ML-r2SCAN+rVV10 predicts that a-Si₃₁.₁B₂.₉₃Al₁.₈₃Ba₀.₇₃O₅₀.₀₉N₁₃.₃₂ (remark: a learned potential made the glass) has a formation energy of -2.48 eV/atom.
ML-r²SCAN gives the (310) surface of Co3ZnC (Pm-3m) a work function of 4.58 eV.
ML-r²SCAN predicts that ZrO₂ with a LuIr metal gate (remark: a learned potential made the glass) has a unrelaxed work of separation of 3.78 J/m².
ML-HSE gives AlIn₇Ca₄O₁₆ (P2₁) a predicted band gap of 3.58 eV.
ML-r²SCAN gives a dilute V solute in Li (P6₃/mmc) a heat of solution from its element of 1.32 eV.
ML-r2SCAN with HSE06 band edges predicts that K on Cs's site in CsK2AuO2 (Pnma) (in the growth that favours it most) (remark: further charges may be stable) has a formation energy with Fermi level in mid gap of 0.10 eV.
ML-r2SCAN with HSE06 band edges predicts that the diamond(111)/HfW₂ interface (remark: this method failed a lab check) has an electron barrier of 4.21 eV.
ML-r2SCAN with HSE06 band edges predicts that the SiGe(100)/NbRh interface (remark: this method failed a lab check) has an electron barrier of 0.67 eV.
ML-r2SCAN on a learned potential's paths gives mercury vacancy migration in HgGdO₃ (P-1) (ion charge: 2, path: the easiest) a migration barrier of 1.34 eV.
ML-r2SCAN+D4 predicts that KCuMgTe2 (P3m1) has a bulk modulus of 32.8 GPa.
ML-HSE predicts that a tellurium substitutional on fluorine (Te_F) in YSrF₅ (C2/c) (remark: further charges may be stable) has a transition level above valence band (0/-1) of 4.92 eV.
ML-r²SCAN predicts that Ca2AcRuO6 (Pc) has an energy of formation of -2.73 eV/atom.
ML-r2SCAN+rVV10 predicts that amorphous Ti27Se52Te21 (remark: a learned potential made the glass) has a density of 4.72 g/cm³.
ML-r²SCAN gives SnZr₇O₁₆ (P-4) a mean electron mass of 2.28 m_e.
ML-r2SCAN+rVV10 gives a-Te-In-Ge-Ga (27 at.% In, 19 at.% Ge and 10 at.% Ga, balance Te) (remark: a learned potential made the glass) a density of 5.76 g/cm³.
ML-HSE06 + spin-orbit coupling predicts that the interface of Si₀.₇₅Ge₀.₂₅ with Si (substrate: AlP₀.₄₃₇₅Sb₀.₅₆₂₅(001)) (remark: this method failed a lab check) has a hole barrier from the first layer into the second of 0.12 eV.